crystal & symmetry & case & method & remark & result \\
\hline
trigonal Ni$_{5}$Ru$_{14}$Rh$_{21}$ intermetallic & P3, trigonal & (0001) face & ML-DFT-r2SCAN & - & work function Φ 4.94 eV \\
orthorhombic Co$_{2}$Pd intermetallic & Immm, orthorhombic & (013) face & ML-DFT-r2SCAN & - & work function Φ 4.71 eV \\
orthorhombic Ca$_{2}$CoNi$_{2}$ intermetallic & Immm, orthorhombic & - & ML-DFT-r2SCAN & - & unscreened plasma frequency 3.49 eV \\
tetragonal ZnErAsTe & P4/nmm, tetragonal & (001) face & ML-DFT-r2SCAN & - & work function Φ 5.14 eV \\
rhombohedral MgZr$_{4}$Mn$_{5}$ intermetallic & R$\bar{3}$m, rhombohedral & (11$\bar{2}$0) face & ML-DFT-PBEsol & - & work function Φ 4.06 eV \\
cubic Nb & Im$\bar{3}$m, cubic & dilute Te solute & ML-DFT-r2SCAN & - & E$_{sol}$ relative to the pure solute element -0.65 eV \\
hexagonal Co$_{3}$Pd intermetallic & P6$_{3}$/mmc, hexagonal & - & ML-DFT-r2SCAN & - & bulk modulus B 208 GPa \\
tetragonal mercury gallium selenide (HgGa$_{2}$Se$_{4}$) & I$\bar{4}$, tetragonal & - & ML-DFT-r2SCAN & - & static k value 12.4 \\
tetragonal Cr$_{2}$CoSb$_{4}$P$_{2}$Pd$_{15}$ & P4/mmm, tetragonal & - & ML-DFT-r2SCAN & - & predicted band gap E$_{g}$ 0.00 eV \\
trigonal La$_{2}$O$_{2}$Se & P$\bar{3}$m1, trigonal & substitutional zirconium on the lanthanum site (Zr$_{\mathrm{La}}$) & ML-r2SCAN with HSE06 band edges & further charges may be stable & (0/-) defect level above the top of the valence band 3.05 eV \\
orthorhombic CaLaRhSn intermetallic & Pnma, orthorhombic & - & ML-DFT-r2SCAN & - & bulk modulus B 57 GPa \\
monoclinic CaNi$_{2}$In$_{2}$ intermetallic & C2/m, monoclinic & - & ML-r2SCAN+rVV10 & - & predicted band gap E$_{g}$ 0.00 eV \\
orthorhombic CoSb$_{2}$O$_{6}$ & Cmmm, orthorhombic & (10$\bar{1}$) face & ML-DFT-r2SCAN & - & surface energy per unit area 1.15 J/m^2 \\
amorphous SiO$_{2}$–HfO$_{2}$ dielectric stack whose Ba–Lu–O interlayer contains 3.6×10¹⁴ cations per square centimetre (50% Ba and 50% Lu) & - & - & ML-DFT-r2SCAN & a learned potential made the glass; this method failed a lab check; the HfO2 is largely crystalline & V$_{t}$ shift -0.869 V \\
amorphous Fe69P31 oxide & - & - & ML-r2SCAN with HSE06's shift & a learned potential made the glass; this method failed a lab check & predicted Tauc gap 4.17 eV \\
monoclinic erbium tantalum oxide (ErTa$_{3}$O$_{9}$) & P2$_{1}$/m, monoclinic & (001) face, from the bulk band edges & ML-r2SCAN+rVV10 & 4f levels left out & E$_{vac}$ − E$_{VBM}$ 7.15 eV \\
monoclinic Au$_{2}$Si$_{2}$O$_{7}$ & C2/m, monoclinic & silicon self-interstitial (Si$_{\mathrm{i}}$) & ML-r2SCAN with HSE06 band edges & further charges may be stable & (+/0) defect level above the top of the valence band 2.13 eV \\
orthorhombic Y$_{3}$HfAu$_{2}$ intermetallic & Pmc2$_{1}$, orthorhombic & - & ML-DFT-r2SCAN & - & predicted band gap E$_{g}$ 0.00 eV \\
rhombohedral I$_{3}$S$_{3}$F$_{3}$ & R$\bar{3}$, rhombohedral & (21$\bar{3}$1) face & ML-r2SCAN+rVV10 & - & surface energy per unit area 0.18 J/m^2 \\
rhombohedral Sb$_{2}$Te$_{3}$ & R$\bar{3}$m, rhombohedral & substitutional fluorine on the tellurium site (F$_{\mathrm{Te}}$) & ML-r2SCAN+rVV10 with HSE06 band edges & further charges may be stable & (0/-) defect level above the top of the valence band 0.27 eV \\
orthorhombic Cs$_{2}$PoOF$_{4}$ & Cmcm, orthorhombic & - & ML-DFT-r2SCAN & - & shear modulus of elasticity 10.1 GPa \\
triclinic PbAg$_{2}$P$_{2}$O$_{7}$ & P$\bar{1}$, triclinic & (011) face & ML-DFT-r2SCAN & - & E$_{vac}$ − E$_{VBM}$ 6.19 eV \\
K$_{0.5}$Ag$_{0.5}$Nb$_{0.5}$Sb$_{0.5}$O$_{3}$/Ba$_{0.5}$Sr$_{0.5}$Hf$_{0.25}$Ti$_{0.75}$O$_{3}$ heterojunction, coherently strained to (001)-oriented SrHfO$_{3}$ & - & - & an ML model of a dielectric-dependent hybrid with spin–orbit coupling & this method failed a lab check & conduction band offset ΔE$_{c}$ (positive if lower in K$_{0.5}$Ag$_{0.5}$Nb$_{0.5}$Sb$_{0.5}$O$_{3}$) -0.29 eV \\
KMg6TaAl6Sb2O21 & Pmm2 & O vacancy & ML-DD-RSH-CAM & further charges may be stable & (+/0) defect level above the top of the valence band 3.03 eV \\
film of Pb(001) on La$_{2}$O$_{3}$(0001) (A-type sesquioxide type) & - & - & ML-r2SCAN+rVV10 with HSE06 band edges & - & Schottky barrier Φ$_{n}$ 2.27 eV \\
tetragonal magnesium gallium aluminum telluride (MgGaAlTe$_{4}$) & I$\bar{4}$, tetragonal & - & ML-r2SCAN+rVV10 and PBEsol & - & ε$_{∞}$ 7.77 \\
orthorhombic CdSrGeS$_{4}$ & Ama2, orthorhombic & (010) face & ML-DFT-r2SCAN & - & E$_{vac}$ − E$_{VBM}$ 5.27 eV \\
amorphous Te67Mg22C11 oxide & - & - & ML-r2SCAN+rVV10 & a learned potential made the glass & modulus of elasticity 48.9 GPa \\
amorphous Mg76Al24 oxynitride with 28% N & - & - & an ML model of a learned potential & - & specific mass 2.90 g/cm³ \\
tetragonal PbTiO$_{3}$(100) covered by orthorhombic NiGe(001) & - & - & ML-r2SCAN+rVV10 & this method failed a lab check & work of interfacial separation 1.18 J/m^2 \\
CaSiAs2 & I-42d & Ca on Si's site & ML-r2SCAN with HSE06 band edges & further charges may be stable & (0/-) defect level above the top of the valence band 0.20 eV \\
trigonal rubidium titanium nitride (Rb$_{2}$TiN$_{2}$) & P$\bar{3}$m1, trigonal & - & ML-DFT-r2SCAN & - & ε$_{∞}$ 5.14 \\